Neural-network predictions for materials that may not exist (not calculations).

Task: estimate the ML-r2SCAN+U result for BaCuO2 (P4_2/m, tetragonal).
Answer: shear modulus 37.4 GPa

Task: estimate the ML-DFT-r2SCAN result for YScMg2Ag4 (R-3m, rhombohedral).
Answer: plasma frequency 5.05 eV

Q: What does ML-r2SCAN+rVV10 with HSE06 band edges give for a film of MoO3(100) on hexagonal CuI(0001)A?
A: The valence offset (film less substrate) is -2.46 eV.

Q: What does ML-r2SCAN with HSE06's shift give for glassy Y0.89La0.06Al0.05O1.5 (remark: a learned potential made the glass; this method failed a lab check)?
A: The estimated Tauc gap is 5.24 eV.

Task: estimate the ML-DFT-r2SCAN result for amorphous Zr58Si39N3 (remark: a learned potential made the glass).
Answer: density 5.64 g/cm³

Task: estimate the ML-DFT-r2SCAN result for amorphous Ge29As21Co18S32 (remark: a learned potential made the glass).
Answer: static dielectric constant 17.1

Q: What does ML-DFT-r2SCAN give for Ti4Zr2Ge3C3 (C2/c)?
A: The plasma frequency is 3.72 eV.

Q: What does ML-r2SCAN+rVV10 give for the (130) face of MgSi2B12 (Pbcm, orthorhombic)?
A: The surface energy is 2.68 J/m2.

Q: What does ML-r2SCAN with HSE06's shift give for glassy Hf0.38Ti0.36Ba0.14Si0.12O1.57N0.19 (remark: a learned potential made the glass; this method failed a lab check)?
A: The estimated Tauc gap is 3.85 eV.

Task: estimate the ML-DFT-r2SCAN result for the (110) face of Sr2LuIrO6 (Fm-3m, cubic).
Answer: surface energy 1.47 J/m2

Q: What does ML-DFT-r2SCAN give for Al/Mn site exchange in Mg3MnAl3Si2 (P-62m, hexagonal) (charge: 0)?
A: The energy to exchange two nearby atoms is 0.67 eV.

Task: estimate the ML-DFT-r2SCAN result for the (001) face of Rb5TaTl2As4 (Pnma, orthorhombic).
Answer: surface energy 0.20 J/m2

Task: estimate the ML-r2SCAN+U result for BaAg2MnV2O8 (P-3, trigonal).
Answer: estimated band gap 2.51 eV

Task: estimate the ML-DFT-r2SCAN result for Lu5Si3 on Si(110).
Answer: interface energy 0.83 J/m²

Q: What does ML-r2SCAN+D4 give for the (21-30) surface of NdSn15Pt3 (P63/mmc)?
A: The work function is 4.20 eV.

Task: estimate the ML-DFT-r2SCAN result for C19H15OP (P-1, triclinic).
Answer: electronic permittivity by r2SCAN 3.04

Task: estimate the ML-DFT-r2SCAN result for BaTi4Sn4 (I4/m, tetragonal).
Answer: formation energy -0.38 eV/atom

Task: estimate the ML-r2SCAN+U result for the (010) face of CsGdMnTe3 (Cmcm, orthorhombic).
Answer: surface energy 0.20 J/m2

Q: What does ML-r2SCAN+rVV10 give for Cs5ZrBi2Br12Cl (Pmma) (remark: without LO-TO splitting)?
A: The highest zone-center phonon is 244 cm-1.

Task: estimate the ML-DFT-r2SCAN result for MoB on β-Ga2O3(010).
Answer: interface energy 2.47 J/m²

Task: estimate the ML-r2SCAN+rVV10 result for amorphous Co62Al38 oxide (remark: a learned potential made the glass).
Answer: density 4.58 g/cm³

Q: What does ML-r2SCAN+rVV10 give for glassy SiO2-ZnO-B2O3 (30.2 mol% ZnO and 11.7 mol% B2O3, balance SiO2) (remark: a learned potential made the glass)?
A: The density is 2.81 g/cm³.

Q: What does ML-DFT-r2SCAN give for amorphous Zn58Ga24S18 oxide (remark: a learned potential made the glass)?
A: The static dielectric constant is 10.5.

Q: What does ML-DFT-HSE06 give for C13H12BrN3O4 (Cc, monoclinic)?
A: The electronic permittivity is 2.95.

Q: What does ML-r2SCAN+rVV10 give for SrTiI4Cl2 (P4/n)?
A: The bulk modulus is 15.5 GPa.

Task: estimate the ML-r2SCAN+rVV10 result for monolayer PdS2 on CoSi2(111).
Answer: unrelaxed work of separation 1.14 J/m²

Q: What does ML-DFT-r2SCAN give for the (010) face of Ba2IrO4 (Pbam, orthorhombic)?
A: The surface energy is 0.72 J/m2.

Task: estimate the ML-DFT-r2SCAN result for the (111) surface of TaNb2Pd2 (P4/mbm).
Answer: work function 4.16 eV

Q: What does ML-r2SCAN+rVV10 with HSE06 band edges give for BaZrN2(001) with a TiIr3(110) overlayer (remark: this method failed a lab check)?
A: The electron barrier is 0.11 eV.

Task: estimate the ML-HSE06+SOC result for the ZnO/InxGa1−xN (x = 0.25) heterojunction, pseudomorphic on AlN(0001) (remark: this method failed a lab check).
Answer: electron barrier from the first layer into the second -0.34 eV

Task: estimate the ML-DFT-r2SCAN result for the GaN(0001)–Ir interface.
Answer: interface energy 1.43 J/m²

Task: estimate the ML-RPBE result for the (0001) face of Sc6MoO12 (R-3, rhombohedral).
Answer: adsorption energy of N by RPBE 2.30 eV